Estimates for ideal, clean interfaces

Task: estimate the ML-r2SCAN+rVV10 result for P6/mmm VB2(10-12) on Im-3m K(100).
Answer: work of separation 1.28 J/m²

Q: What does ML-r2SCAN+rVV10 give for body-centered cubic Nb (110)/tetragonal CdAs2 (110) (remark: this method failed a lab check: work of separation)?
A: The work of separation is 2.49 J/m².

Q: What does ML-r2SCAN+rVV10 give for orthorhombic CaAg (111)/hexagonal Hf (10-11)?
A: The work of separation is 2.24 J/m².

Task: estimate the ML-r2SCAN+rVV10 result for cubic PdCu3 (100)/tetragonal HfH2 (112).
Answer: work of separation 2.89 J/m²